Please note that all values here are machine-learned estimates of the indicated method's results, not actual calculations or measurements. Some random noise has been added.

In this work, the segregation energy (final minus initial energy as the dopant leaves the semiconductor interior for the best interface site) for an interface between YRh and Si (111) containing P at a site normally held by Si (remark: an idealized interface) at the ML-predicted r²SCAN level is about -1.4 eV.
For a single Au interstitial at the boundary between Si (001) and a film of Ti₂AlN (MAX phase) (remark: an idealized interface), ML-predicted r²SCAN gives the dopant segregation energy as -2.8 eV.
At the ML-predicted r²SCAN level, the dopant segregation energy (positive if the dopant prefers the semiconductor interior to every interface site) for the VSi₂/Si (110) interface with the Ru_i defect (remark: an idealized interface) is -3.0 eV.
The ML-predicted r²SCAN value of the segregation energy (minimum dopant energy over interface sites minus its energy within the semiconductor) for Pt at an interstitial site at the buried interface of Er₅Si₃-covered Ge (111) (remark: an idealized interface) is -2.6 eV.
